# Properties predicted by machine learning for possibly hypothetical materials (not calculations)

Ho(0001)/MgO2H2(0001) | ML-r²SCAN+rVV10 (remark: this method failed a lab check) | work of separation 0.66 J/m^2
TaN(11-20) (P-62m)/Ba3As2O8(0001) | ML-r²SCAN+rVV10 (remark: this method failed a lab check) | work of separation 0.40 J/m^2